Compound, Symmetry, Functional, Estimated bandgap [eV]
orthorhombic Cu2Mn2Mo3O12, P2_12_12_1, ML-r2SCAN+U, 1.18